KTi5Se8 (C2/m), neutral Se vacancy, Se-rich; ML-r2SCAN meta-GGA; formation enthalpy 3.50 eV
HfMo2/N-terminated diamond(001); ML-r2SCAN with HSE06 band edges (remark: this method failed a lab check); electron barrier height 3.47 eV
PtS (platinum monosulfide) (P42/m, #84), H interstitial defect (H_{i}); an ML model of the study of a defect (r2SCAN, against HSE06's band edges) (remark: further charges may be stable); mid-gap defect formation energy in the most favourable chemical-potential limit 0.67 eV
SnPbI4 (11-1) (P2/c, #13); ML-r2SCAN meta-GGA; valence band maximum below the vacuum level 6.15 eV
Si2AlAs3 (Pbam); ML-r2SCAN+rVV10; bulk modulus B 42.6 GPa
Hg2AgCuBa (I-4m2, #119); ML-r2SCAN meta-GGA; ΔEf -0.22 eV/atom
amorphous Ge72Y28 oxide; ML-r2SCAN+rVV10 (remark: a learned potential made the glass); density ρ 4.57 g/cm^3
Zn0.1875Cd0.4375Mg0.375S/ZnSe on ZnSe(001); ML-HSE06 + spin-orbit coupling (remark: this method failed a lab check); valence band offset (Zn0.1875Cd0.4375Mg0.375S relative to ZnSe) -0.94 eV
Ti4HfLa2Sr2O15 (P-1, #2); ML-r2SCAN meta-GGA; static dielectric constant ε0 100
Nd(ClO4)3 (neodymium(III) perchlorate) (P63/m, #176); ML-r2SCAN meta-GGA; ε_inf 2.53
Hf–Sb–Se glass (24 at.% Hf, 28 at.% Sb and 48 at.% Se); ML-r2SCAN with HSE06's shift (remark: a learned potential made the glass; this method failed a lab check); estimated E_Tauc 1.41 eV
AgSbO4H2 (C2/m, #12), Po at the O position (PoO); ML-r2SCAN with HSE06 band edges (remark: further charges may be stable); (+1/0) level relative to the valence band maximum 1.06 eV
In2LiAsTe2 (I-4m2, #119); ML-r2SCAN+rVV10; shear modulus 15.8 GPa
Y2Au/indium arsenide (001); ML-r2SCAN with HSE06 band edges (remark: this method failed a lab check); electron barrier height -0.69 eV
1L-InSe supported on arsenic(01-12); ML-r2SCAN+rVV10 with HSE06 band edges (remark: this method failed a lab check); electron barrier height 0.43 eV
film of ruthenium(0001) on molybdenum disilicide-structured molybdenum disilicide (101); ML-r2SCAN+rVV10 (remark: this method failed a lab check); work of separation (WoS) 4.70 J m⁻²
In0.5Al0.5As0.5625Sb0.4375/GaSb0.9375As0.0625 heterojunction on AlAs0.3125Sb0.6875(001); ML-HSE06 + spin-orbit coupling (remark: this method failed a lab check); conduction band offset (GaAs0.0625Sb0.9375 relative to In0.5Al0.5As0.5625Sb0.4375) 0.06 eV
BaBi2F12 (P-1); ML-r2SCAN+rVV10; valence-band hole effective mass 20.5 m₀
TeWNbOx glass (Te:W:Nb = 77:15:8); ML-r2SCAN meta-GGA (remark: a learned potential made the glass); ε(0) 25.5
La10MgY (10-11) (R3m, #160); ML-r2SCAN meta-GGA; γ_surf 0.77 J m⁻²
Ga2Si4O11 (P-1), Ga on Si's site; ML-DD-RSH-CAM (remark: further charges may be stable); (0/-1) level relative to the valence band maximum 3.20 eV
cubic silicon(110) on a triclinic CaGe2O5(10-1) substrate; ML-r2SCAN+rVV10 with HSE06 band edges; valence band offset (Si relative to CaGe2O5) 3.10 eV
a-Nb0.5Zr0.5O1.37N0.59/gallium nitride insulator-semiconductor interface; ML-r2SCAN with hybrid band edges (remark: a learned potential made the glass; this method failed a lab check); conduction band offset (Nb0.5Zr0.5O1.37N0.59 relative to GaN) 0.18 eV
Sc3Zr7N12 (102) (P-4m2, #115); ML-r2SCAN meta-GGA; E_vac − EF 3.19 eV